Surrogate-model predictions (not calculations)

ML-r2SCAN gives C2MgO6Sr (R-3) an estimated smallest direct band-gap energy Eg,dir of 6.0 eV.
ML-r²SCAN and r²SCAN+rVV10 gives Bi2S6Sr3 (I-4) a birefringence magnitude of 0.13.
ML-r²SCAN+U gives Mo2O8Sr3Tb (Pmm2) (at 300 K) an anharmonic phonon line width in % of frequency (heat-capacity-weighted average) of 2.8.
ML-r2SCAN predicts that ordered Ba0.05Sr0.95 (P4/mmm) has an elastic constant C11 of 21 GPa.
ML-r²SCAN+rVV10 predicts that Cl9Cs3Li2Se (P-3m1) has an electron eff. mass (ab plane) of 0.9 m0.
ML-r2SCAN predicts that Hg2ZnS3 (P-62m) has an elastic constant C12 of 54 GPa.
ML-r2SCAN predicts that GeMgRh2 (P4/mmm) has a mean sound speed of 3.1 km s⁻¹.
ML-r²SCAN+rVV10 shifted to the HSE06 gap gives Ba3CdTe5 (P6_3/m) an optical anisotropy Δn (589 nm) of 0.8.
ML-r²SCAN+U shifted to the HSE06 gap gives Li3Lu2Mn7O19 (C2/c) an estimated absorption onset energy minus bandgap of 0.17 eV.
ML-r2SCAN gives C2Nd2Si (Pnma) a Fermi-level DOS including spin-orbit effects of 0.20 per eV per atom.
ML-r2SCAN gives CuNbPd (P-62m) a real dielectric function ε1(633 nm) of 0.
ML-r2SCAN gives Sb12Sc4Te (Im-3) an estimated fundamental gap including spin–orbit effects of 0.0 eV.
ML-r2SCAN gives Co2MnSc3 (P4/mmm) a Debye temp. (from avg. phonon frequency) of 354 K.
ML-r²SCAN+rVV10 shifted to the HSE06 gap gives K2RbSbTe4 (I-42m) a RI at 589 nm (along c) of 3.1.
ML-r2SCAN gives CaLa (P4/mmm) a minimum plasma energy ħω_p of 2.4 eV.
ML-r2SCAN gives YCu3Ge2 (Immm) a real dielectric function ε1(633 nm) of 3.